Neural-network predictions for materials that may not exist

ML-DFT (r2SCAN) run on ZnRhRuTa (space group F4̄3m, No. 216) finished: R at λ = 650 nm = 52.5 %